Within ML-r2SCAN+rVV10, CsGaSe2 (C2/m) is found to have an estimated band gap of 2.63 eV.

the cubic Co₂MnSi(111)/cubic CrN(100) interface was studied in ML-r2SCAN+rVV10 with HSE06 band edges (remark: this method failed a lab check), where its electron barrier equals 0.37 eV.

Within ML-HSE, Li₂CaMgAl₂N₄ (Pc) is found to have an electronic permittivity of 4.41.

Within ML-r²SCAN, Ca₃RhCu (Pmmn) is found to have a plasma frequency of 3.20 eV.

Within ML-r2SCAN+U+rVV10, Ge3O7 (P42/n) (at 300 K) is found to have an isotopically pure lattice thermal conductivity of 13.9 W/(m K).

Within ML-r2SCAN+rVV10 with HSE06 band edges, a Te-on-Cu antisite in CaTh₂CuAs₃Te (C2) (defect formation energy minimized over growth conditions) (remark: further charges may be stable) is found to have a formation energy with Fermi level in mid gap of 2.11 eV.

Within ML-HSE, a Dy-on-Na antisite in NaDySe₂ (R3̄m) (remark: further charges may be stable; 4f levels left out) is found to have a transition level above valence band (+1/0) of 2.66 eV.

MnS₆F₂ (C2/m) was studied in ML-r2SCAN+rVV10 (remark: without LO-TO splitting), where its highest zone-center phonon equals 521 cm⁻¹.

Within ML-r²SCAN, Tl₂Li₄Se₃ (C2/m) is found to have an electron effective mass of 0.41 electron masses.

Within ML-r2SCAN+rVV10, glassy (Al₀.₈₃Y₀.₁₇)₂O₃ (remark: a learned potential made the glass) is found to have a density of 3.56 g/cm³.

Within ML-r2SCAN+rVV10, glassy As-S-Sb-Si (30 at.% S, 11 at.% Sb and 7 at.% Si, balance As) (remark: a learned potential made the glass) is found to have a density of 3.98 g/cm³.

Within ML-HSE, XeTe₂O₂F₁₀ (P2₁/c) is found to have an estimated band gap of 4.62 eV.

Within ML-r2SCAN+U, Sn₂PtO₆ (Pbcn) is found to have a bulk modulus of 210 GPa.

Within ML-r²SCAN, Ba11Hf5S23 (P-1) (temperature: 300) is found to have a mean lattice thermal conductivity with one isotope of each element at 300 K by the Boltzmann equation in r2SCAN of 0.93 W/(m K).

Within ML-r2SCAN+rVV10 with HSE06 band edges, the cubic PrB₆(111)/cubic AlAs(110) interface (remark: this method failed a lab check; 4f levels left out) is found to have an electron barrier of 0.85 eV.

Within ML-r²SCAN, a NaZn₂GaTe₄(312) slab (I4̄) is found to have an ionization energy of 5.28 eV.

glassy silicon tin magnesium scandium oxide (Si₀.₅₅Sn₀.₂₁Mg₀.₂Sc₀.₀₄O₁.₇₈) was studied in ML-HSE (remark: a learned potential made the glass), where its estimated gap with tail states equals 4.77 eV.

Within ML-r2SCAN+rVV10, C₆H₆ClN₃O₂ (Pc) is found to have an estimated band gap of 2.81 eV.

Within ML-r²SCAN, La₃SnTe₂ (P3̄m1) is found to have a plasma frequency of 2.93 eV.

Sr₃Zr₁₀Pd₄RhAu₂ (Cm) was studied in ML-r²SCAN, where its estimated band gap equals 0.00 eV.

RbNaSr2In6Ga6 (P4mm) was studied in ML-r2SCAN+rVV10, where its formation energy equals -0.33 eV per atom.

Cs₂LiRuF₆ (P3̄m1) was studied in ML-r2SCAN+rVV10, where its hole mass equals 36 m_e.

glassy tantalum strontium oxide (Ta₀.₅₆Sr₀.₄₄O₁.₈₄) was studied in ML-r2SCAN+rVV10 (remark: a learned potential made the glass), where its density equals 6.54 g/cm³.

Within ML-r2SCAN with HSE06 band edges, Tm on the Sn site in ordered Na₀.₅Li₀.₅SnN (Pmn2₁) (remark: further charges may be stable; 4f levels left out) is found to have a transition level above valence band (+1/0) of 1.31 eV.

LiMgAlP₂ (I4̄) was studied in ML-HSEsol, where its static dielectric constant equals 10.3.

amorphous Ta66Mg34 oxynitride with 17% N was studied in ML-r2SCAN+rVV10 (remark: a learned potential made the glass), where its Young's modulus equals 117 GPa.

Within ML-r²SCAN, CaZn₂AuTc (P4mm) is found to have a phonon-limited resistivity at 300 K of 25.2 μΩ cm.

Within ML-r2SCAN with HSE06 band edges, the O vacancy in ordered Ba₀.₅Ca₀.₅ZnOSe (P3m1) (defect formation energy minimized over growth conditions) (remark: further charges may be stable) is found to have a formation energy with Fermi level in mid gap of 1.28 eV.

Fm-3m Mg2Si(110) on Fd-3m La2Hf2O7(110) was studied in ML-r2SCAN+rVV10 with HSE06 band edges, where its valence offset (film less substrate) equals 4.00 eV.

Co on the Mg site in MgSiN₂ (Pna2₁) (defect formation energy minimized over growth conditions) was studied in ML-r2SCAN with HSE06 band edges (remark: further charges may be stable), where its formation energy with Fermi level in mid gap equals 1.37 eV.

Within ML-r2SCAN, quasi-harmonic to first order, Ac₃Hf₉In₂N₁₃ (Immm) is found to have a mean linear thermal expansion at 300 K by r2SCAN of 7.2 10⁻⁶/K.

Ga migration by the vacancy mechanism in GaP (F-43m) (charge: 3, path: the easiest) was studied in ML-r2SCAN+rVV10 on a learned potential's paths, where its migration barrier equals 1.97 eV.